Q: What does ML-r²SCAN+rVV10 give for a neutral vacant molybdenum site in Mo1 Sn2 Th1 (space group Pnma) (Mo-rich)?
A: The E_form is 0.64 eV.